Estimates for ideal, clean interfaces

* Fd-3m CoCr2O4(110) on Fd-3m Ge(110): ML-r2SCAN+rVV10 work of separation (WoS) 1.63 J/m²
* Zr$_{5}$Ge$_{3}$(10-10)/orthorhombic SrZrO$_{3}$(001): ML-r2SCAN+rVV10 (remark: this method failed a lab check: work of separation) work of separation (WoS) 2.44 J/m²